Rough figures, taken from calculations and perturbed at random.

We report the approximate r2SCAN with HSE06 band edges EF − Ev at the interface for a Mg2Cu/gallium nitride (10-10) Schottky contact (remark: this method failed its lab check) as 2.12 eV.
Note on a N atom occupying an O lattice site next to a Zr atom occupying a Sc lattice site (N_O–Zr_Sc) in C-type Sc2O3 (remark: N_O–Zr_Sc(+5) has rearranged away from the named sites; N_O–Zr_Sc(+5) may not be converged): metastable (4+/5+) level relative to the valence band maximum with approximate r²SCAN is about 0.5 eV.
For the upper-bound estimate of the three-dimensional migration energy barrier for Cr interstitial migration in α-quartz SiO2 (P3_221, net charge 0, unpaired electrons: 4), the approximate r²SCAN value is about 1.05 eV.
[approximate r2SCAN+rVV10 with HSE06 band edges] The ΔEv (PtSe2 relative to ZrSeS) for the 2D heterostructure ZrSeS/platinum diselenide (remark: this method failed a lab check: barrier for holes) is about 0.46 eV.
Entry for Hf migration by the interstitial mechanism in BeO (P63mc, wurtzite, charge +4): approximate r²SCAN upper-bound estimate of the three-dimensional migration energy barrier = about 2.30 eV.
Density functional theory with approximate r²SCAN puts the (0/1+) level relative to the valence band maximum for a Sc atom occupying a Hf lattice site next to a Sc atom occupying a Hf lattice site (Sc_Hf–Sc_Hf) in monoclinic HfO2 (P2_1/c) (remark: the host may rearrange around Sc_Hf–Sc_Hf(+1)) at -0.34 eV.
Estimated Ec − EF at the interface for a Ta2Se/silicon(001) Schottky contact (remark: this method failed its lab check) (approximate r2SCAN with HSE06 band edges): about 0.1 eV.
Evaluating the partitioning energy (bulk In0.5Al0.5As minus bulk InP) for Si in place of Al or In at the interface of In0.5Al0.5As on InP(001) (1.43×10¹⁴ per cm²) with approximate r²SCAN gives 0.2 eV.
The entry for migration of the N_S–V_S pair in zinc blende ZnS (F-43m, singly negative) (remark: The lowest form's or the saddle's largest moves, in the smaller cell and then in HSE06, add up to over 0.8 Å, so HSE06's value is less sure) records the approximate r²SCAN E_mig for 3D diffusion as about 3.73 eV.
We report the approximate HSE06 pair binding energy (positive = bound) for neutral pair from neutral constituents for Al on Ga's site next to Al on Ga's site in wurtzite GaN (P63mc) as 0.45 eV.
The short answer is that the approximate HSE06 pair binding energy (positive = bound) for neutral pair from neutral constituents for a substitutional B impurity next to an interstitial Co atom (B_Si–Co_i) in c-Si is about 1.6 eV.
